These calculated values have been blurred a little, so none is exact

Calculations on the nearest-neighbour configuration of the Si-on-Hf substitution and a single F atom replacing O in Hf0.5Zr0.5O2 in hafnia's polar orthorhombic form, with Hf and Zr in alternate (001) planes with approximate HSE06 (remark: some electrons of F_O–Si_Hf(-2) may be the host's own; some electrons of F_O–Si_Hf(-3) may be the host's own) yield a -2/-3 transition level relative to the CBM (downward) of -0.08 eV.
Calculations on the Al-on-Si substitution as a nearest neighbour of an interstitial H atom in Si2N2O (Cmc21) with approximate HSE06 yield an energy gain upon Al_Si(-1) + H_i(+1) → Al_Si–H_i(0) of 1.62 eV.
Calculations on Si in place of one Hf atom next to an O atom at an interstitial site in monoclinic HfO2 with approximate HSE06 yield a binding energy of the pair in charge state +2 of 0.4 eV.
With approximate HSE06, we obtain for one Zn atom in place of a host Ga atom and interstitial Ga side by side in β-Ga2O3 (C2/m) a pair binding energy for a Fermi level at the host's own trapped hole's level of 0.76 eV.
Calculations on the Mg-on-Zn substitution in the first coordination shell of Li occupying one Zn site in wurtzite ZnO with approximate HSE06 (remark: Li_Zn probably holds its hole too weakly here) yield a binding energy (positive if they attract) (Li_Zn(-1) + Mg_Zn(0) → Li_Zn–Mg_Zn(-1)) of 0.08 eV.
With approximate HSE06, we obtain for interstitial O next to interstitial O in hexagonal La2O3 (remark: the host may rearrange around O_i(+2)) a binding energy (positive if they attract) (O_i(0) + O_i(+2) → O_i–O_i(+2)) of -0.36 eV.
Calculations on Ru migration by the interstitial mechanism in GaN (P63mc) (wurtzite, charge +2) with approximate r2SCAN (remark: At the highest saddle the closed shell isn't the lowest electronic state; If the spin changes on the way, to 2 unpaired electrons, the barrier in r2SCAN could be as low as 2.25 eV; If the spin changes on the way, to 2 unpaired electrons, the barrier in HSE06 could be as low as 2.46 eV) yield a rate-limiting migration barrier (within the (0 0 1) plane) of 2.43 eV.
Calculations on B on Si's site next to P on Si's site in α-quartz SiO2 with approximate HSE06 (remark: the host may rearrange around B_Si–P_Si(-2)) yield an energy lowering upon pairing, B_Si(-1) + P_Si(-1) → B_Si–P_Si(-2) of -0.32 eV.
With approximate r2SCAN, we obtain for Sb on As moving with a neighbouring V_As in the +1 charge state in zinc-blende AlAs (remark: The lowest form's or the saddle's largest moves, in the smaller cell and then in HSE06, add up to over 0.8 Å, so HSE06's value is less sure) an energy barrier for diffusion (excluding formation) (in all three dimensions) of 2.41 eV.
With approximate HSE06, we obtain for the Cl-on-O substitution paired with Ca at a site normally held by Zr at nearest-neighbour distance in monoclinic ZrO2 (P21/c) a pair binding energy for a Fermi level at mid-gap of 1.21 eV.
Calculations on C on S's site next to Cl on S's site in 2H-MoS2 with approximate HSE06 yield a binding energy in the neutral charge state of 0.87 eV.
With approximate HSE06, we obtain for substitutional yttrium on the titanium sublattice beside magnesium on the titanium site in anatase TiO2 (I41/amd) (remark: the host may rearrange around Mg_Ti–Y_Ti(+1); a lower state of Mg_Ti–Y_Ti(+1) may be missing; the host may rearrange around Mg_Ti–Y_Ti(0)) an energy of the +1/0 transition above the valence band top of 0.35 eV.
Calculations on a nearest-neighbor pair of an O vacancy and substitutional La on the Hf sublattice in hafnon, HfSiO4 with approximate HSE06 yield a -1/-2 level relative to the VBM of 6.23 eV.
Calculations on a complex of Hf on the Ge site and Si at a Ge site in quartz-type GeO2 with approximate HSE06 yield a neutral binding energy of 0.25 eV.
Calculations on one Cu atom in place of a host Ga atom with B on the Ga sublattice as its nearest neighbour in zinc-blende GaAs with approximate HSE06 yield a pair binding energy at total charge -1 of 0.06 eV.
With approximate r2SCAN, we obtain for Sn migration by the vacancy mechanism in Si (Fd-3m) (diamond-cubic, on Si's site, paired with a vacancy of Si, charge 0) (remark: In r2SCAN, at the lowest form, the triplet lies only +0.04 eV from the closed shell before it relaxes, and it has a path only in the smaller cell) a rate-limiting migration barrier (in all three dimensions) of 1.34 eV.